Estimates, from a fitted model

For each compound: ML-estimated characteristic Debye temperature [kelvins]; ML-estimated bulk modulus B [GPa]; ML-estimated hardness [GPa]; ML-estimated room-temperature thermal conductivity [W/(m K)]; ML-estimated formation enthalpy [eV/atom]
Sc₄CdH₆C₄O₂, 500 75 5.3 4.02 -1.05
Au1 Cs3 H5 (P4/mbm), 144 12.2 1.25 1.19 -0.29
Dy4 Pt3 Sb3 Zn1, 236 105 4.67 9.9 -1.12
Ca3 Hg12 Mg10, 196 48.6 1.83 45.6 -0.35
Cs2 Pd3 Se4, 126 19.6 1.22 1.15 -0.78
As2 Mo5 Si1, 434 234 11.1 15.9 -0.31
Rh3 S2 Sb2, 277 110 4.94 4.33 -0.53
Ti1.84Hf0.16AlN, 671 171 4.42 25.6 -1.18